ML-r2SCAN with HSE06 band edges gives S-site Cl in Mg5CdS6 (space group C2/m) (at the chemical potential limit most favorable to the defect) (remark: further charges may be stable) a midgap formation energy of 0.10 eV.
ML-r2SCAN+rVV10 gives KSbS3 (space group Immm) a shear modulus of 10.0 GPa.